ML-r2SCAN+rVV10 gives amorphous Al56B22Zr14Si8 oxynitride with 22% N (remark: a learned potential made the glass) a formation energy of -2.66 eV atom⁻¹.
ML-r²SCAN gives HfTh2Zr3Mn8Zn (P4/mmm) (remark: without LO-TO splitting) a top zone-centre optical mode of 244 cm-1.
ML-r2SCAN+rVV10 predicts that Fm-3m Rh(100) on Fd-3m Bi2Sn2O7(110) (remark: this method failed a lab check) has a work per unit area to separate the interface into two free surfaces of 1.35 J/m^2.
ML-r²SCAN gives YZr2N3 (P4/nmm) a shear modulus of 156 GPa.